formula & symmetry & system & functional & remark & result \\
\hline
a-Ge–Sb–Te (8 at.% Ge, 62 at.% Sb and 30 at.% Te) & - & - & ML-r²SCAN+rVV10 & a learned potential made the glass & mean bond length 2.87 Å \\
K$_2$PaF$_7$ & C2/c & - & ML-r²SCAN shifted to the HSE06 gap & - & direct-transition absorption coefficient α(589 nm) 0 per μm \\
Sr3SbCl3 & Pm-3m & - & ML-r²SCAN+rVV10 shifted to the HSE06 gap & - & real refractive index (589 nm) 2.3 \\
CuBiO4 & C2/c & - & ML-r²SCAN and r²SCAN+rVV10 & - & R (below E$_g$) 0.26 \\
Si$_6$H$_6$Li$_2$Se$_6$ & C2/m & - & ML-r²SCAN+rVV10 and r²SCAN & - & hole Fröhlich coupling constant 1.3 \\
Zr$_3$Co & Pm-3n & - & ML-r2SCAN & - & unsigned degree of spin polarisation at E$_F$ 2 % \\
BaW(SeO$_4$)$_2$ & P-1 & - & ML-r²SCAN+U & - & Poisson coefficient 0.26 \\
Y$_2$Te$_5$ & Cmcm & - & ML-r²SCAN+rVV10 & - & θ$_D$ 212 K \\
CdBeTe$_2$ & I-42d & cobalt-on-cadmium substitution (Co$_\text{Cd}$), in the growth that favours it most & ML-r²SCAN+rVV10 with HSE06 band edges & further charges may be stable & E$_{form}$ at the VBM (q = -1) 2.0 eV \\
SrMnGa$_3$ & I-4m2 & - & ML-r2SCAN & - & maximum spin moment within an atomic sphere 3.8 μB \\
Li$_2$CuF$_4$ & Pbam & - & ML-r²SCAN+U shifted to the HSE06 gap & - & real refractive index (589 nm) 1.5 \\
Sr$_3$Ta$_3$AgSn$_4$Hg$_5$ & I4mm & - & ML-r2SCAN & - & g(E$_F$) 0.44 per eV per atom \\